| Compound | Symmetry | Method | Remark | Result |
|---|---|---|---|---|
| Ba2 F1 In1 P2 | I-42d | ML-hybrid DFT (HSE06) | - | estimated E_gap 1.91 eV |
| Ca2GeO4 | I4cm | ML-DFT (r2SCAN) | without LO-TO splitting | maximum zone-center phonon frequency (no LO-TO splitting) 757 cm^-1 |